Approximate values: calculated results with some random noise added.

The short answer is that the approximate r2SCAN vacancy–solute binding energy (positive values indicate attraction) for vacancy-assisted diffusion of substitutional Ag on Mo sites in bcc molybdenum is about 0.47 eV.
The value we adopt for the approximate r2SCAN vacancy–solute binding energy (positive values indicate attraction) of vacancy-assisted diffusion of substitutional Mo on Rh sites in fcc rhodium is 0.0 eV.
Evaluating the vacancy–solute binding energy (positive values indicate attraction) for vacancy-assisted diffusion of substitutional Au on Ni sites in fcc nickel with approximate r2SCAN gives about 0.28 eV.
For a system consisting of Pt migration by the vacancy mechanism in Ag (Fm-3m, fcc, on Ag's site, paired with a vacancy of Ag), the approximate r2SCAN vacancy–solute binding energy (positive values indicate attraction) is about -0.1 eV.
